{"compound": "ErNbO4", "space_group": "C2/c", "method": "ML-r2SCAN", "zero-point energy [meV/atom]": 67.7}
{"compound": "Cu5 Fe1 Ta6", "space_group": "Immm", "method": "ML-r2SCAN", "Young's modulus E [GPa]": 163}
{"compound": "Bi1 Na1 O2", "space_group": "C2/m", "method": "ML-r2SCAN shifted to the HSE06 gap", "estimated offset of the absorption onset above the band gap [eV]": 0.424}
{"compound": "Au5 Si3 Sr2", "space_group": "Ibam", "method": "ML-r2SCAN", "smallest eigenvalue of the unscreened plasma frequency tensor [eV]": 3.05}
{"compound": "Ga2 Sn1 Zn1", "space_group": "P4/mmm", "method": "ML-r2SCAN", "smallest eigenvalue of the unscreened plasma frequency tensor [eV]": 9.55}
{"compound": "I6 Sn1 Zr1", "space_group": "C2/m", "method": "ML-r2SCAN + SOC", "conduction band spin-splitting energy [meV]": 0.0}
{"compound": "Zn2SeS", "space_group": "Cm", "method": "ML-r2SCAN", "electron polaron binding energy [meV]": 17}
{"compound": "Al1 Cu2 Fe1 O5", "space_group": "P-1", "method": "ML-r2SCAN+U", "highest Γ-point LO phonon wavenumber [cm^-1]": 743}
{"compound": "Al1 La6 O25 Os1 Si6", "space_group": "I41md", "method": "ML-r2SCAN", "effective mass of holes in the c direction [mₑ]": 9.2}
{"compound": "TiO(001) (C2/m)/Si3N4(10-10) (P63/m) interface", "method": "ML-r2SCAN+rVV10 with HSE06 band edges", "remark": "this method failed a lab check", "Schottky barrier height for holes [eV]": 2.77}
{"compound": "Ag2OsBr4F2", "space_group": "C2/m", "method": "ML-r2SCAN+rVV10", "mass per unit volume [g/cm³]": 6.11}
{"compound": "Cu2 Na3 O6 Sb1", "space_group": "C2/m", "method": "ML-HSE06", "mass per unit volume [g/cm³]": 5.04}
{"compound": "Pt9 Sc1 Y2", "space_group": "P4/mmm", "method": "ML-r2SCAN", "ε_2^inter(0.75 eV)": 19.8}
{"compound": "ThCu2P2(0001) (P-3m1) on InP(111)A (F-43m), fit 3", "method": "ML-r2SCAN+rVV10 with HSE06 band edges", "conduction band discontinuity ΔE_c (positive if higher in the film) [eV]": -0.58}
{"compound": "Ca4 Mg1 O6 Sr1", "space_group": "I-42m", "method": "ML-r2SCAN + SOC", "conduction band spin-splitting energy [meV]": 0.0}
{"compound": "Mn2 P1", "space_group": "Pnma", "method": "ML-r2SCAN", "ε_2^inter(0.75 eV)": 37.3}